- NbTiCaTlO6 (space group P1): ML-DFT (r2SCAN) shear modulus μ 44.4 GPa